Values estimated by a neural network for real and hypothetical materials (not simulated directly)

| Compound | Functional | Remark | Formation energy [eV atom⁻¹] |
|---|---|---|---|
| Al₁₅Se₅₃Zr₃₂ glass | ML-r²SCAN+rVV10 | a learned potential made the glass | -1.13 |